Neural-network predictions for real and hypothetical materials.

With ML-r²SCAN, we obtain for a (101) slab of Y5Sc4Mg in P4/mmm a surface energy σ of 1.1 J m⁻².
Calculations on MnLi3As3 in P4/nmm with ML-r²SCAN yield an enthalpy of formation of -0.5 eV atom⁻¹.
With ML-r²SCAN, we obtain for GaCr3S5 in P1 a static dielectric constant κ of 20.
With ML-r²SCAN, we obtain for NaMgRhF6 in P-31c a high-frequency dielectric constant of 2.3.
With ML-r²SCAN, we obtain for ordered Mg0.8Zn0.2Rh in P3 an enthalpy of formation of -0.4 eV atom⁻¹.
Calculations on Rh(001)/LiYF4(112) with ML-r2SCAN+rVV10 with HSE06 band edges yield an n-type Schottky barrier height of 4.5 eV.
With ML-r²SCAN, we obtain for CaNb2F12 in C2 (at T = 300 K) a phonon thermal conductivity of the isotopically pure crystal of 0.6 W/m-K.
With ML-HSE, we obtain for N vacancy in InAlN2 in P3m1 (remark: further charges may be stable) a charge-state transition level (0/+1) referenced to the VBM of 2.1 eV.
With ML-r²SCAN, we obtain for BaHf8Zr4Ta2N15 in R3m a shear modulus μ of 149 GPa.
With ML-r2SCAN+rVV10, we obtain for amorphous Fe59Si41 oxynitride with 41% N (remark: a learned potential made the glass) an E-modulus of 121 GPa.
Calculations on amorphous La40Hf37Cr23 oxynitride with 50% N with ML-r2SCAN with HSE06's shift (remark: a learned potential made the glass; this method failed a lab check) yield an estimated E_Tauc of 3.1 eV.
Calculations on Ca4Mg3In in P4/mmm with ML-r²SCAN yield a shear modulus μ of 18 GPa.
With ML-r²SCAN, we obtain for amorphous Co72Fe17Y11 alloy (remark: a learned potential made the glass) a density of 7.8 g/cc.
With ML-r2SCAN+rVV10, we obtain for C10H10O12Zn2 in P2_1/c a me* of 5 m_e.
Calculations on Sn2BiTe in R-3m with ML-r2SCAN+rVV10 yield a plasma frequency of 7.0 eV.
With ML-r2SCAN with HSE06 band edges, we obtain for the ReSi/GaAs(001) interface (remark: this method failed a lab check) an n-type Schottky barrier height of 0.7 eV.
With ML-r2SCAN+rVV10, we obtain for Bi5AgO4 in I4/m an estimated electronic band gap of 0.0 eV.
With ML-r2SCAN+U+rVV10, we obtain for Mn(NH3)2Cl2 in C2/m an estimated electronic band gap of 4.0 eV.
Calculations on SiNd2O5 in C222_1 with ML-r²SCAN yield a bulk modulus B of 131 GPa.
Calculations on Cd on amorphous SiO2 with ML-r²SCAN (remark: a learned potential made the glass; this method failed a lab check) yield an effective work function of 3.8 eV.
Calculations on a (021) slab of Nb3OsTa2B4 in Amm2 with ML-r²SCAN yield a surface energy σ of 3.4 J m⁻².
Calculations on Y6Mg5In in Cmmm with ML-r²SCAN yield an intrinsic resistivity at 300 K of 52 μΩ-cm.
Calculations on Sc5Ir19P12 in P-62m with ML-r²SCAN yield a shear modulus μ of 82 GPa.
With ML-r2SCAN+rVV10, we obtain for the Ti(0001)/single-layer HfSe2 junction a work of separation without relaxation of 2.3 J m⁻².